Machine-learning estimates, not calculations

## zircon (ZrSiO4), nearest-neighbor Li_Zr–Hf_Zr pair
ML-HSE06 results
binding energy of the complex (energy released on pairing) for E_F = E_v + E_g/2: 0.09 eV

## fluorite ceria, nearest-neighbor Cr_i–B_Ce pair
estimated HSE06 results
binding energy of the complex (energy released on pairing) for B_Ce[-] + Cr_i[+] → (B_Ce–Cr_i)[0]: 1.89 eV

## beta-gallium oxide in C2/m, #12, nearest-neighbor O_i–Mo_Ga pair
ML-estimated HSE06 results
binding energy of the complex (energy released on pairing) for neutral pair from neutral constituents: 1.49 eV

## silicon, nearest-neighbor Si_i–Fe_i pair
ML-HSE06 results
binding energy of the complex (energy released on pairing) for Fe_i[0] + Si_i[-] → (Fe_i–Si_i)[-]: 1.55 eV